ML estimates for real and hypothetical materials:

With ML-r2SCAN, we obtain for CuGaSeS (P-1) a clamped-ion permittivity ε_∞ computed with the r2SCAN functional of 8.2.
Calculations on CsAg2PSe4 (I-42m) with ML-r2SCAN yield a clamped-ion permittivity ε_∞ computed with the r2SCAN functional of 6.18.
Calculations on Rb4MgZr6CdO4F24 (P1) with ML-PBEsol+U yield a high-frequency relative permittivity of 2.53.
Calculations on Na2GaH5 (P2_1/c) with ML-r2SCAN yield a high-frequency relative permittivity of 2.89.
With ML-r2SCAN, we obtain for Bi2O2(O2) (C2/m) a clamped-ion permittivity ε_∞ computed with the r2SCAN functional of 6.36.
Calculations on AgGaRh4O8 (C2) with ML-r2SCAN and r2SCAN+rVV10 yield a high-frequency relative permittivity of 8.2.
Calculations on BaLaCuSe2S (Cmcm) with ML-r2SCAN and r2SCAN+rVV10 yield a high-frequency relative permittivity of 6.44.
Calculations on Ba2Y3Ge3O12F (P63/m) with ML-r2SCAN yield a high-frequency relative permittivity of 3.32.
Calculations on Sr2Co2CuNiF12 (P312) with ML-HSE06 yield a high-frequency relative permittivity of 2.19.
Calculations on TlSb4F13 (C222) with ML-r2SCAN yield a high-frequency relative permittivity of 2.75.
Calculations on Sn2SiSe6 (C2/c) with ML-r2SCAN yield a clamped-ion permittivity ε_∞ computed with the r2SCAN functional of 6.76.
Calculations on Sn3O4F4 (P-1) with ML-r2SCAN yield a clamped-ion permittivity ε_∞ computed with the r2SCAN functional of 3.10.
Calculations on Ag2Ga2GeO6 (C2/m) with ML-HSE06 yield a high-frequency relative permittivity of 3.92.
Calculations on SrAl2O4 (Fd-3m) with ML-HSE06 yield a high-frequency relative permittivity of 3.09.
With ML-r2SCAN, we obtain for TlKHfO3 (Cmcm) a high-frequency relative permittivity of 4.20.
With ML-HSE06, we obtain for HfZrZnO5 (P21/m) a high-frequency relative permittivity of 3.84.